Estimated by a model fitted to DFT

- monoclinic HfO2, Be_Hf–Si_Hf pair: ML-predicted HSE06 hybrid DFT E_b (Be_Hf²⁻ + Si_Hf⁰ → (Be_Hf-Si_Hf)²⁻, positive if bound) 0.83 eV